Predictions of a model fitted to DFT for possibly hypothetical materials

When Oᵢ in HfSnO₄ (hafnium tin oxide) in P3₁21, no. 152 is calculated with ML-HSE06 (remark: further charges may be stable), the trap level Et − Ev (+1/0) is 1.25 eV.

We ran ML-DD-RSH-CAM on W on Ta's site in Ta9VO25 in I-4 (remark: further charges may be stable) and found that its trap level Et − Ev (+1/0) is 3.68 eV.

When S on P's site in ZnInGaSnAs2P2 in P1 is calculated with ML-r2SCAN with HSE06 band edges (remark: further charges may be stable), the trap level Et − Ev (+1/0) is 1.22 eV.

When N vacancy in Sr2TaN3 in C2/c is calculated with ML-r2SCAN with HSE06 band edges (remark: further charges may be stable), the trap level Et − Ev (+1/0) is 2.60 eV.